Machine-learning estimates for possibly hypothetical materials (not calculations):

Al2UO6 in C2/c | ML-HSE06 | electronic part of the relative permittivity (εel): 3.33
monolayer PtTe2 on Cd(10-10) | ML-r2SCAN+rVV10 | ideal work of separation (unrelaxed): 0.52 J/m^2
amorphous Te58W25Nb17 oxide | ML-r2SCAN+rVV10 (remark: a learned potential made the glass) | per-atom formation energy: -1.72 eV/atom
β-Al0.5In0.5GaO3/β-Al1.5In0.5O3 on β-Al1.25In0.5Ga0.25O3(−201) | an ML model of a dielectric-dependent hybrid with spin–orbit coupling (remark: this method failed a lab check) | conduction band offset Ec(β-Al1.5In0.5O3) − Ec(β-Al0.5In0.5GaO3): 0.86 eV
Ba2As6O11 in P-1, temperature: 300 | ML-r2SCAN | average lattice thermal conductivity κL at 300 K without isotope scattering (Boltzmann transport equation, r2SCAN): 0.96 W/mK
LaCu2(10-10) [P6/mmm] grown on CaMg2Bi2(0001) [P-3m1] | ML-r2SCAN+rVV10 (remark: this method failed a lab check) | separation work: 1.67 J/m^2
stack of two Nb3TeCl7 monolayers | ML-r2SCAN+rVV10 (remark: this method failed a lab check) | interfacial work of separation: 0.235 J/m^2
Ca2Ge(011) [Pnma] on top of CsCl(110) [Pm-3m], coincidence cell 3 | ML-r2SCAN+rVV10 with HSE06 band edges | valence band offset Ev(Ca2Ge) − Ev(CsCl): 5.41 eV
silicon diselenide (SiSe2) in Ibam, nitrogen-on-selenium substitution (N(Se)) | ML-r2SCAN+rVV10 with HSE06 band edges (remark: further charges may be stable) | (−/0) acceptor level above the valence band: 0.97 eV
TaInSr2O6 in C2/m, scandium-on-strontium substitution (Sc(Sr)) | ML-r2SCAN with HSE06 band edges (remark: further charges may be stable) | (−/0) acceptor level above the valence band: 5.01 eV
In0.25Al0.75N/Al0.5625Ga0.4375N on GaN(0001) | ML-HSE06 with spin–orbit coupling (remark: this method failed a lab check) | conduction band offset Ec(Al0.5625Ga0.4375N) − Ec(In0.25Al0.75N): 0.61 eV
amorphous SiO2/HfO2 with an oxide layer of 50% La and 50% Nd | ML-r2SCAN (remark: a learned potential made the glass; this method failed a lab check; the HfO2 is largely crystalline) | threshold-voltage change (ΔVTH): -0.621 V
Mo2N(001) [I41/amd] grown on AgAlO2(10-10) [P63/mmc] | ML-r2SCAN+rVV10 (remark: this method failed a lab check) | separation work: 1.79 J/m^2
Zr6FeAl2 on a β-Ga2O3(001) substrate | ML-r2SCAN | interface energy per unit area: -3.16 J/m^2
scandium tantalate (ScTaO4) in P21/c, (021) slab, from the bulk band edges | ML-r2SCAN | VBM depth below vacuum: 7.78 eV
cesium tellurium chloride (Cs2TeCl6) in Fm-3m | ML-rev-vdW-DF2 | estimated band-gap energy: 2.38 eV
BaAu2GeSe4 in C2221 | ML-r2SCAN+rVV10 | hole mass: 0.47 m_e
CuNiSi2 in P-4m2 | ML-r2SCAN | intraband plasma frequency: 6.55 eV
crystalline MoTiN2 gate on HfO2, with 2 O/nm² at the interface | ML-r2SCAN (remark: a learned potential made the glass; this method failed a lab check) | WF_eff: 4.58 eV
MoSi2N4 monolayer/CuZn(110) interface | ML-r2SCAN+rVV10 with HSE06 band edges (remark: this method failed a lab check) | n-type Schottky barrier height: 0.86 eV
amorphous As43Ga12Se45 | an ML model of a learned potential | density (d): 4.48 g/cm³
PtOF2 in Pca21, vanadium-on-platinum substitution | ML-HSE06 (remark: further charges may be stable) | (−/0) acceptor level above the valence band: 1.99 eV
CoYB4 in I4/mmm | ML-r2SCAN | intraband plasma frequency: 1.95 eV
Hf3GeN8O28 in P21/m | ML-r2SCAN (remark: without LO-TO splitting) | highest optical phonon frequency at Γ: 1593 cm⁻¹
C12H15Cl2CoN4O in P-1, (010) slab | ML-r2SCAN | surface energy γ: 0.06 J/m^2
TiBaN2 in Cmce | ML-r2SCAN | hole mass: 1.06 m_e
trilithium heptaphosphide (Li3P7) in P212121, oxygen-on-phosphorus substitution (O(P)) | ML-r2SCAN with HSE06 band edges (remark: further charges may be stable) | (0/+) donor level above the valence band: 0.97 eV
OsSr gate on Al2O3 | ML-r2SCAN (remark: a learned potential made the glass) | work of separation W_sep without relaxation: 1.96 J/m^2
K(110)–ZnWO4(010) interface | ML-r2SCAN+rVV10 with HSE06 band edges | n-type Schottky barrier height: 0.18 eV
Si12H14CuF3O2 in Cmc21 | ML-r2SCAN+rVV10 | hole mass: 2.54 m_e
thallium in rhodium at 600 K | ML-r2SCAN | segregation free energy at grain boundaries (ΔF_seg): -0.81 eV
GaCa2Sr in R3m | ML-r2SCAN | intraband plasma frequency: 2.26 eV